These calculated values have been blurred a little, so none is exact

Task: estimate the approximate DFT-HSE06 result for a carbon divacancy in 4H-SiC.
Answer: trap level Et − Ev (-2/-1) 2.95 eV

Q: What does approximate DFT-HSE06 give for boron substituting for silicon neighboring titanium substituting for silicon in beta-Si₃N₄?
A: The pairing energy for B_{Si}⁻¹ + Ti_{Si}⁰ -> (B_{Si}-Ti_{Si})⁻¹ (isolated defects minus complex) is 0.1 eV.

Q: What does approximate DFT-HSE06 give for copper substituting for gallium neighboring silicon substituting for arsenic in zinc-blende GaAs (remark: Cu_Ga–Si_As can rearrange into a lower defect)?
A: The trap level Et − Ev (-2/-1) is 0.57 eV.

Q: What does approximate DFT-HSE06 give for Ga on Zr's site next to Nb on Zr's site in monoclinic ZrO2 in P21/c?
A: The trap level Et − Ev (-1/0) is 4.04 eV.

Q: What does approximate DFT-HSE06 give for Y on Al's site next to interstitial N in wurtzite AlN in P63mc?
A: The pairing energy for Y_{Al}⁰ + Nᵢ⁻³ -> (Y_{Al}-Nᵢ)⁻³ (isolated defects minus complex) is 0.92 eV.

Task: estimate the approximate DFT-HSE06 result for a gallium-site vacancy neighboring the hydrogen interstitial in wurtzite GaN.
Answer: trap level Et − Ev (-2/-1) 2.16 eV

Task: estimate the approximate DFT-HSE06 result for Al on Hf's site next to Nb on Hf's site in monoclinic HfO2 in P21/c.
Answer: pairing energy for Al_{Hf}⁻¹ + Nb_{Hf}⁻¹ -> (Al_{Hf}-Nb_{Hf})⁻² (isolated defects minus complex) -0.21 eV